Task: estimate the ML-r²SCAN result for Al5CuSb2Te2Se2 [P-4m2].
Answer: E_f -0.49 eV/atom